At the ML-r2SCAN level, Ca₂BeO₃ (calcium beryllium oxide) (#71) shows an effective mass of holes of 1.35 m0.

At the ML-r2SCAN level, RaPbF6 (R-3) shows an effective mass of holes of 7.1 m0.

According to ML-r2SCAN+U, BaMgCo2F8 (Pccm) has an effective mass of holes of 32.3 m0.

According to ML-r2SCAN, GePdS₃ (#62) has an effective mass of holes of 1.54 m0.

According to ML-r2SCAN+U, Y₅V₃Fe₂SiO₂₀ (#4) has an effective mass of holes of 10.7 m0.

According to ML-r2SCAN+rVV10, Y3Lu3InGaS12 (Cc) has an effective mass of holes of 1.64 m0.

At the ML-r2SCAN level, LiTaSeS (#186) shows an effective mass of holes of 0.61 m0.

According to ML-r2SCAN+U, Ba3SiHgCO4 (P-1) has an effective mass of holes of 2.10 m0.